Estimates, from a fitted model

ThAg2F6 — ML-estimated formation energy: -2.93 eV per atom
U3Te3IrS17 — ML-estimated formation energy: -0.70 eV per atom